Estimated by a model fitted to DFT

At the ML-r2SCAN+rVV10 level, hexagonal AuSn(0001) deposited on trigonal CaCd2P2(0001) (remark: this method failed a lab check: work of separation) shows a work of separation of 1.82 J/m².
According to ML-r2SCAN+rVV10, Sn(100) deposited on Sn-terminated Zr2SnC(0001) (211 MAX structure) (remark: this method has passed no lab check, and failed one on pairs that react) has a work of separation of 1.52 J/m².
According to ML-r2SCAN+rVV10, trigonal MgCl2(0001) deposited on rhombohedral RhF3(0001) has a work of separation of 0.29 J/m².
According to ML-r2SCAN+rVV10, cubic CoAl2O4(100) deposited on delafossite CuCrO2(1-102) has a work of separation of 1.97 J/m².
At the ML-r2SCAN+rVV10 level, Fe(110) deposited on CdF2(111) (fluorite structure) (remark: this method failed a lab check: a work of adhesion's change between two substrates) shows a work of separation of 1.24 J/m².
At the ML-r2SCAN+rVV10 level, P-3m1 Ac2O3(01-11) on R-3m GaGeTe(0001) shows a work of separation of 0.61 J/m².
At the ML-r2SCAN+rVV10 level, fcc Ag(111) deposited on orthorhombic Cr3C2(100) shows a work of separation of 2.8 J/m².
At the ML-r2SCAN+rVV10 level, Pm-3m Sc3InN(110) on Cmce P(010) (remark: this method failed a lab check: work of separation) shows a work of separation of 1.73 J/m².
At the ML-r2SCAN+rVV10 level, trigonal PtSe2(0001) deposited on hcp Os(0001) shows a work of separation of 1.67 J/m².
According to ML-r2SCAN+rVV10, anti-ThCr2Si2-type La2BiO2(101) deposited on cubic HfN(100) has a work of separation of 1.49 J/m².
According to ML-r2SCAN+rVV10, cubic ScPt(111) deposited on cubic Mo3Ga(111) has a work of separation of 3.63 J/m².
At the ML-r2SCAN+rVV10 level, orthorhombic CoGe2(111) deposited on α-Ga(100) shows a work of separation of 1.66 J/m².
According to ML-r2SCAN+rVV10, Fm-3m TiN(100) on I4/mmm Pa(101) has a work of separation of 3.13 J/m².
At the ML-r2SCAN+rVV10 level, Sn(100) deposited on N-terminated Ta2N(−12−11) (ε-Fe2N structure) (remark: this method has passed no lab check, and failed one on pairs that react) shows a work of separation of 1.84 J/m².
At the ML-r2SCAN+rVV10 level, Ba(110) deposited on Al-terminated LiAlO2(101) (γ-LiAlO2 structure) (remark: this method failed a lab check: a work of adhesion's change between two substrates) shows a work of separation of 1.63 J/m².
At the ML-r2SCAN+rVV10 level, Ca(001) on WSi2(001) (molybdenum disilicide structure) (remark: this method has passed no lab check, and failed one on pairs that react) shows a work of separation of 2.63 J/m².
According to ML-r2SCAN+rVV10, cubic Si(110) deposited on tetragonal BiOF(001) has a work of separation of 1.04 J/m².
According to ML-r2SCAN+rVV10, AgMg(110) deposited on WO3(010) (monoclinic tungsten trioxide structure) (remark: this method failed a lab check: a work of adhesion's change between two substrates) has a work of separation of 1.28 J/m².
According to ML-r2SCAN+rVV10, D03 Fe3Al(111) deposited on α-Ti3SiC2(0001) has a work of separation of 4.76 J/m².
According to ML-r2SCAN+rVV10, WC-type MoP(0001) deposited on perovskite NdRhO3(011) (remark: this method failed a lab check: work of separation) has a work of separation of 3.56 J/m².
At the ML-r2SCAN+rVV10 level, Im-3m Na(111) on P213 CoSi(111) shows a work of separation of 1.67 J/m².
According to ML-r2SCAN+rVV10, C15 ZrW2(100) deposited on cubic Fe3O4(100) has a work of separation of 3.24 J/m².
At the ML-r2SCAN+rVV10 level, cubic ZrRh3(110) deposited on hexagonal CuScO2(10-10) (remark: this method failed a lab check: work of separation) shows a work of separation of 1.59 J/m².
According to ML-r2SCAN+rVV10, P63/mmc Ta2AlC(0001) on P-3m1 SnS2(0001) (remark: this method failed a lab check: work of separation) has a work of separation of 4.11 J/m².
At the ML-r2SCAN+rVV10 level, cubic Nb3Ge(111) deposited on trigonal IrGe4(0001) shows a work of separation of 3.75 J/m².
At the ML-r2SCAN+rVV10 level, rhombohedral SbI3(01-12) deposited on orthorhombic ZnSb(100) shows a work of separation of 0.5 J/m².
According to ML-r2SCAN+rVV10, hexagonal ZrNi3(10-11) deposited on CsCl-type NdCd(100) has a work of separation of 3.74 J/m².
At the ML-r2SCAN+rVV10 level, rhombohedral SrNiF6(11-20) deposited on hexagonal BeO(11-20) shows a work of separation of 0.78 J/m².
According to ML-r2SCAN+rVV10, delafossite PtCoO2(0001) deposited on cubic SrCl2(111) (remark: this method failed a lab check: work of separation) has a work of separation of 1.41 J/m².
At the ML-r2SCAN+rVV10 level, rhombohedral Ni3S2(10-11) deposited on cubic ScAl3(111) shows a work of separation of 2.08 J/m².
According to ML-r2SCAN+rVV10, hexagonal WS2(0001) deposited on cubic CeO2(111) has a work of separation of 0.35 J/m².
According to ML-r2SCAN+rVV10, Pt(111) deposited on MgWO4(−111) (wolframite structure) (remark: this method failed a lab check: a work of adhesion's change between two substrates) has a work of separation of 0.9 J/m².